* WRu2Pt (P-42m): ML-r2SCAN meta-GGA bulk modulus B 330 GPa
* CsZr11In3Sb2 (Ama2): ML-r2SCAN meta-GGA estimated bandgap energy 0.0 eV
* ScSn(101) surface (P-421m): ML-r2SCAN meta-GGA workfunction 4.1 eV
* Mg2AgAlS4 (P21212): ML-r2SCAN+rVV10 m_h* 2.7 m₀
* beryllium monosulfide(110) surface (F-43m), from the bulk band edges: ML-r2SCAN meta-GGA E_vac − E_VBM 6.7 eV
* amorphous SiO2/HfO2 with an oxide layer of 50% Cs and 50% Al: ML-r2SCAN meta-GGA (remark: a learned potential made the glass; this method failed a lab check; the HfO2 is largely crystalline) threshold voltage shift -1.06 V
* Pt2Rh3La(001) surface (Cmmm): ML-r2SCAN meta-GGA workfunction 3.9 eV
* potassium hexafluorovanadate(V) (C2/m): ML-HSE06 hybrid DFT high-frequency relative permittivity 2.2
* Ti(11-20)–monolayer PbI2 interface: ML-r2SCAN+rVV10 with HSE06 band edges (remark: this method failed a lab check) Schottky barrier Φ_n 1.2 eV
* GdGeI (P-3m1): ML-r2SCAN+rVV10 rigidity modulus 15 GPa
* Sc8ZnInGaTc (C222), neutral Tc vacancy, Tc-rich: ML-r2SCAN meta-GGA formation enthalpy 2.0 eV
* interface of Ga0.5625In0.4375P with GaP, coherently strained to (001)-oriented GaAs0.9375Sb0.0625: ML-HSE06 with spin–orbit coupling (remark: this method failed a lab check) hole barrier from the first layer into the second layer -0.2 eV
* rhodium diphosphide (P21/c), O_P center, growth conditions giving the lowest defect formation energy: ML-r2SCAN with HSE06 band edges (remark: further charges may be stable) ΔH_f (E_F = E_VBM + E_g/2) 1.7 eV
* SnGe2Rh6 (P21): ML-r2SCAN meta-GGA plasma frequency ω_p 2.3 eV
* NaMn3CrSe5 (Ama2): ML-HSE06 hybrid DFT estimated bandgap energy 1.5 eV
* ordered Hg0.25Zn0.75S (Pmn21), Li_Zn center: an ML model of the study of a defect (r2SCAN, against HSE06's band edges, with one trapped carrier's self-interaction removed) (remark: further charges may be stable) defect formation enthalpy at mid-gap E_F under the growth conditions most favourable to the defect 0.0 eV
* Cr2CuNi6Ag (C2/c): ML-r2SCAN meta-GGA plasma frequency ω_p 2.3 eV
* KTa3O8 (Cmcm), V_O center, growth conditions giving the lowest defect formation energy: ML-r2SCAN with HSE06 band edges (remark: further charges may be stable) ΔH_f (E_F = E_VBM + E_g/2) -0.9 eV
* Y3Ti3VNiPd5 (P4/mmm): ML-r2SCAN meta-GGA plasma frequency ω_p 2.9 eV
* TiV2C(021) surface (Cmcm): ML-RPBE ΔE_N (RPBE) -2.7 eV
* Sc0.7Sr0.3O1.35–SiGe3 interface: ML-r2SCAN with hybrid band edges (remark: a learned potential made the glass; this method failed a lab check) conduction-band offset ΔE_c (insulator minus the semiconductor) 2.4 eV
* Si0.63Al0.28Zn0.05Ga0.04O1.79 glass: ML-r2SCAN meta-GGA (remark: a learned potential made the glass) dielectric constant κ (static) 5.1
* ordered GaSb0.75As0.25 (P-43m), temperature: 300 K: ML-r2SCAN+rVV10 isotopically pure lattice thermal conductivity 26 W m-1 K-1
* RbTeP(0001) surface (P63mc): ML-r2SCAN+rVV10 specific surface energy 0.3 J/m^2
* Sc3Ti3N5 (Cm): ML-r2SCAN meta-GGA plasma frequency ω_p 3.0 eV
* gadolinium disilicate (P21/c), Si_Gd–Gd_Si double antisite, charge: 0: ML-r2SCAN meta-GGA swap energy ΔE_swap for two nearby atoms 5.1 eV
* Cu3ZnO4 (P-4m2): ML-r2SCAN meta-GGA electron effective mass 2.4 m₀
* Zn(0001) in contact with YPO4(100) (zircon structure): ML-r2SCAN+rVV10 (remark: this method failed a lab check) interfacial cleavage energy 0.5 J/m^2
* NaPt2Fe (P4/mmm), (001) surface: ML-RPBE ΔE_H (RPBE) -0.2 eV
* Co2NiZnN (P4/mmm): ML-r2SCAN meta-GGA plasma frequency ω_p 2.9 eV
* RbTlTePdS (Pmmn), V_Te migration, ion charge: 2, path: the easiest: ML-r2SCAN+rVV10 on a learned potential's paths migration barrier 0.8 eV
* HfTcO4 (P-421m): ML-r2SCAN meta-GGA rigidity modulus 97 GPa